Machine-learning estimates, not calculations

One C atom in place of a host O atom and substitutional B on the Zn site on neighbouring sites in wurtzite ZnO [P63mc] was studied in surrogate HSE06 (remark: shallow levels aren't counted), where its ε(+1/0) referenced to the valence band edge equals 1.39 eV.
A nearest-neighbor pair of an extra, interstitial beryllium atom and substitutional lithium on the tungsten sublattice in 2H-WSe2 was studied in ML-HSE06 (remark: shallow levels aren't counted), where its ε(-1/-2) referenced to the valence band edge equals 0.88 eV.
Within ML-HSE06, a nearest-neighbor pair of interstitial chlorine and a C_i interstitial in cubic diamond (C) (remark: shallow levels aren't counted) is found to have a ε(+1/0) − E_V of 2.19 eV.
La on Mo's site next to N on S's site in molybdenite (MoS2) [P63/mmc] was studied in ML-HSE06 (remark: shallow levels aren't counted), where its E(-1/-2) − E_VBM equals 0.93 eV.
An extra Li atom between lattice sites in the first coordination shell of one C atom in an interstitial position in alpha-GaN was studied in ML-predicted HSE06 (remark: shallow levels aren't counted), where its thermodynamic charge transition level (+2/+1) from the valence band equals 1.22 eV.
Within surrogate HSE06, a nearest-neighbor pair of a H atom at an interstitial site and a Se_Si substitution in zinc-blende SiGe (an ordered alloy) (remark: shallow levels aren't counted) is found to have a +1/0 ionization level above the VBM of 0.91 eV.
Within estimated HSE06, the Si_Hf-Li_i complex in m-HfO2 (remark: shallow levels aren't counted) is found to have an energy of the 0/-1 transition above the valence band top of 4.63 eV.
The first-neighbour pair formed by a single H interstitial and substitutional W on the Zr site in monoclinic ZrO2 was studied in ML-estimated HSE06 (remark: shallow levels aren't counted), where its ε(-2/-3) − E_V equals 5.14 eV.